Q: What does ML-r2SCAN+rVV10 give for the La2Hf2O7(110)/Cu2ZnSiTe4(001) interface (remark: this method failed a lab check)?
A: The work of separation W_sep is 0.5 J/m2.

Q: What does an ML model of the study of adsorption in HSE06+D4 (starting from r2SCAN+rVV10's structures) give for the (100) surface of Pd6TlBi11 (Cm)?
A: The HSE06-D4 Ead of S is -0.3 eV.

Task: estimate the ML-r2SCAN+rVV10 result for monoclinic Cs3ScTe3 (C2/c).
Answer: shear modulus 4.4 GPa

Task: estimate the ML-DFT-HSE06 result for trigonal MgBe7Sn8As16 (P3m1).
Answer: predicted band gap 0.9 eV

Q: What does ML-r2SCAN+rVV10 give for Mo(110) on O-ended PtCoO2(0001) (delafossite structure) (remark: this method failed a lab check)?
A: The work of separation W_sep is 4.5 J/m2.

Q: What does ML-r2SCAN+rVV10 with HSE06 band edges give for RbCl(110) on top of ScCl3(0001)?
A: The band offset VBM(RbCl) − VBM(ScCl3) is 1.8 eV.

Task: estimate the ML-DFT-r2SCAN result for MgPtIn (P-62m).
Answer: formation energy per atom -0.7 eV atom⁻¹

Task: estimate the ML-HSE06 with spin–orbit coupling result for the InxGa1−xAs (x = 0.3125)–In0.875Al0.125As0.8125P0.1875 heterointerface, coherently strained to (001)-oriented GaSb (remark: this method failed a lab check).
Answer: band offset VBM(In0.3125Ga0.6875As) − VBM(In0.875Al0.125As0.8125P0.1875) 0.3 eV

Task: estimate the ML-r2SCAN with HSE06's shift result for amorphous Hf11Sn5Se84 (remark: a learned potential made the glass; this method failed a lab check).
Answer: predicted optical band gap Eg from the Tauc plot 1.4 eV

Q: What does ML-DFT-r2SCAN give for Cs6YSb3 (P21/m)?
A: The ion-clamped dielectric constant (r²SCAN) is 6.2.

Q: What does ML-r2SCAN+rVV10 give for a neutral P vacancy in NaIn3P2Se2 (P-4m2) (P-rich)?
A: The defect formation enthalpy ΔHf is 3.0 eV.

Q: What does ML-r2SCAN, quasi-harmonic to first order give for monoclinic Y2Zr2O5S2 (P2/c)?
A: The average linear CTE at 300 K (r2SCAN) is 7 ppm/K.

Task: estimate the ML-DFT-r2SCAN result for amorphous Al76Se24 oxynitride with 12% N (remark: a learned potential made the glass).
Answer: predicted Eg (with band tails) 3.1 eV

Task: estimate the ML-DFT-r2SCAN result for cubic Pd4H3 (Pm-3m).
Answer: predicted band gap 0.0 eV

Q: What does ML-DFT-r2SCAN give for monoclinic MnPd6Pr2 (C2/m)?
A: The bulk modulus K is 120 GPa.

Q: What does ML-DFT-HSE06 give for monoclinic Fe4Te2Se9O3 (C2)?
A: The electronic part of the relative permittivity (εel) is 9.